Output of a DFT surrogate for known or invented materials:

Formula  Functional  Estimated band gap of the second layer [eV]
AlGaSb (12.5% Al)/In0.8125Al0.1875As0.5Sb0.5 heterostructure on a (001) In0.25Al0.75As substrate  ML-HSE06 + SOC  0.456
Zn0.3125Mg0.6875Se0.3125Te0.6875/AlSb on CdTe(001)  ML-HSE06 + SOC  1.09
CdMgS (6.25% Cd)/In0.875Al0.125As0.9375Sb0.0625 heterostructure on a (001) ZnSe substrate  ML-HSE06 + SOC  0.576
AlGaN (6.25% Al)/AlSb heterostructure on a (10−10) GaN substrate  ML-HSE06 + SOC  0.71
SiGe (46.875% Ge)/Ge heterostructure on a (110) Si substrate  ML-HSE06 + SOC  0.347
GaSb/AlAs0.6875Sb0.3125 on GaSb(001)  ML-HSE06 + SOC  1.13
GaAsSb (50% Sb)/CdMgSe (25% Cd) heterostructure on a (001) InP substrate  ML-HSE06 + SOC  2.82
GaAsP (37.5% P)/Al0.5Ga0.5As0.625P0.375 heterostructure on a (110) Al0.125Ga0.875P substrate  ML-HSE06 + SOC  1.55
GaAsSb (56.25% Sb)/InGaAs (31.25% In) heterostructure on a (110) GaAs0.375P0.625 substrate  ML-HSE06 + SOC  0.83
In0.5625Al0.375Ga0.0625As/ZnSSe (93.75% Se) heterostructure on a (001) InP substrate  ML-HSE06 + SOC  1.92
SiGe (18.75% Ge)/SiGe (37.5% Ge) heterostructure on a (001) Ge0.9Sn0.1 substrate  ML-HSE06 + SOC  0.396
HgMgSe (68.75% Hg)/ZnTe heterostructure on a (110) Hg0.5Cd0.5S substrate  ML-HSE06 + SOC  1.87
InGaAs (56.25% In)/InAsP (93.75% P) heterostructure on a (001) InP substrate  ML-HSE06 + SOC  1.31
In0.5625Al0.4375As0.6875Sb0.3125/In0.125Al0.5625Ga0.3125As0.3125Sb0.6875 heterostructure on a (001) GaSb substrate  ML-HSE06 + SOC  1.13
Al0.625Ga0.375As0.1875Sb0.8125/GaAs0.1875Sb0.8125 on InP(001)  ML-HSE06 + SOC  0.634
SiGe (90.625% Ge)/SiSn (12.5% Sn) heterostructure on a (110) Si0.75Ge0.25 substrate  ML-HSE06 + SOC  0.613
AlGaSb (37.5% Al)/GaSb heterostructure on a (001) InAs substrate  ML-HSE06 + SOC  0.606
In0.125Al0.625Ga0.25N/In0.0625Ga0.9375N on GaN(0001)  ML-HSE06 + SOC  2.98
In0.25Ga0.75As0.1875Sb0.8125/InAlAs (62.5% In) heterostructure on a (001) GaAs substrate  ML-HSE06 + SOC  1.22
In0.375Al0.625As0.375P0.625/In0.375Al0.625As0.5P0.5 heterostructure on a (001) Al0.625Ga0.375As substrate  ML-HSE06 + SOC  1.99
GaAs/InAlAs (12.5% In) heterostructure on a (001) Al0.9375Ga0.0625As substrate  ML-HSE06 + SOC  1.90
InAlP (81.25% In)/InAsP (75% P) heterostructure on a (110) InP substrate  ML-HSE06 + SOC  1.11
CdTe/CdMgTe (75% Cd) heterostructure on a (110) MgS0.0625Te0.9375 substrate  ML-HSE06 + SOC  1.66
GaAsP (62.5% P)/InAlP (68.75% In) heterostructure on a (001) AlP0.5625Sb0.4375 substrate  ML-HSE06 + SOC  2.11
Si0.65625Ge0.21875Sn0.125/SiGe (87.5% Ge) heterostructure on a (110) GaAs substrate  ML-HSE06 + SOC  0.78
Al0.75Ga0.25As/In0.3125Al0.6875P on GaAs0.375P0.625(001)  ML-HSE06 + SOC  2.10
GaAsP (25% P)/AlAs heterostructure on a (001) InP substrate  ML-HSE06 + SOC  1.66
GaAsP (50% P)/InAlP (18.75% In) heterostructure on a (001) GaAs substrate  ML-HSE06 + SOC  2.02
Cd0.75Mg0.25S0.3125Se0.625Te0.0625/In0.25Al0.25Ga0.5As0.25Sb0.75 on InAs(001)  ML-HSE06 + SOC  0.72
ZnMgSe (12.5% Zn)/In0.0625Al0.1875Ga0.75Sb heterostructure on a (001) In0.25Al0.75Sb substrate  ML-HSE06 + SOC  0.568
GaSb/In0.5Al0.5As on InP(001)  ML-HSE06 + SOC  1.42
GaAsSb (81.25% Sb)/InSb heterostructure on a (110) GaSb substrate  ML-HSE06 + SOC  0.127